# Properties predicted by machine learning for known or invented materials (not simulated directly)

ML-r²SCAN gives PbPr3VO8 (space group Cmcm) a static relative permittivity of 17.2.
ML-r2SCANh predicts that melilite-type Er2Be2GeO7 has a static relative permittivity of 11.8.